Estimates, from a fitted model

For each compound: ML-estimated average volume per atom [Å³]; ML-estimated formation enthalpy [eV/atom]; ML-estimated Youngs modulus [GPa]; ML-estimated Debye temperature [K]
NdSbGe2O7, 14.2 -2.3 100 356
Sm0.8La0.2AgAs2, 21 -0.8 105 268
C8H9I2NO4, 12.5 -0.30 13.7 211
Ag3Ge, 16.9 0.03 82 223
Cd12Si17(B4O29)2, 10.9 -2.6 152 527
Sr6Ca3Sn6SeO23, 13.6 -2.6 170 470
YCr5AgO11, 10.6 -2.3 188 519
Ag5AlP2O8F2 (P3), 12.9 -1.8 53 259
Ga2BaO4, 15.5 -2.6 97 356
NaCoAu4O6F3, 13.6 -0.8 68 230
ScIn12, 25 -0.15 37.4 152
Na2CdI4, 38 -1.1 14.4 115
FeHfO5, 14.2 -2.2 89 331
BiH6C6N3F4, 11.7 -0.50 17.8 228
SmCd12, 22 -0.12 71 205
Tb3GeO, 21 -1.7 127 284
Hf4.8Ta0.2Sn3, 22 -0.54 149 239
Cu0.85Pd0.15I, 28 -0.34 36.8 160
AgSrP2HClO7, 13.5 -2.2 59 325
NbZnF7, 13.4 -3.0 59 321
SmAlSiS5, 21 -1.5 75 332
Na3Ge2W3O13, 12.8 -2.1 102 373
SZn2Er, 18.4 -1.0 117 294
Na2H10Si4O4Se7, 17.7 -0.9 21.5 214